A machine-learned model estimated all of the following values to approximate the stated functional; they are not calculations or measurements. Some random noise has been added.

The ML-estimated HSE06 prediction for the pair binding strength (energy by which the neutral pair lies below its separate neutral constituents) of a pair of adjacent defects in anatase TiO2 comprising S substituting for O and Pd at an interstitial site is 0.5 eV.
Estimated binding energy (cost of moving the two defects far apart, all species neutral) for H substituting for S as a nearest neighbour of Li on the W sublattice in bulk 2H-WS2 (ML-estimated HSE06): about 1.2 eV.
Within ML-estimated HSE06, the binding energy (separated minus paired, all defects neutral) for a single Al interstitial and the S-on-O substitution on neighbouring sites in θ-Al2O3 comes to about -0.6 eV.
[ML-estimated HSE06] The complex binding energy (sum of the two neutral formation energies minus that of the neutral pair) for the nearest-neighbour configuration of one Mo atom in place of a host Ga atom and H at an interstitial site in zinc-blende GaSb is about 1.3 eV.
As for the 1NN complex of the Nb_Mg substitutional defect with Pt at an interstitial site in rock-salt MgO, the association energy (energy released on pairing, with all species neutral) with ML-estimated HSE06 comes out at 2.6 eV.
For the 1NN complex of the La_Ca substitutional defect with a vacant Ca site in CaF2 (Fm-3m), ML-estimated HSE06 gives the pairing energy (isolated neutral defects minus neutral pair, positive if bound) as about 6.5 eV.
In ML-estimated HSE06, the pair dissociation energy (energy needed to split the neutral pair into isolated neutral defects) associated with one Sb atom in place of a host O atom directly beside F at an interstitial site in rutile SnO2 is about 2.7 eV.
The neutral complex binding energy for Si occupying one O site and the Ag interstitial side by side in SnO2 (P42/mnm), according to ML-estimated HSE06, is 2.1 eV.
Density functional theory with ML-estimated HSE06 puts the pairing energy (isolated neutral defects minus neutral pair, positive if bound) for a defect pair in hafnon, HfSiO4 with Mg on the Hf sublattice next to the Se_O substitutional defect at 2.49 eV.
